monoclinic Ta₂NbVRh₁₂ (space group No. 8) was studied in ML-r²SCAN, where its average imaginary part of the interband relative permittivity (800–2500 nm) equals 51.
Within ML-r2SCAN+rVV10, monoclinic Rb₂HgF (space group No. 12) is found to have an interband ε2 at 2 eV of 1.5.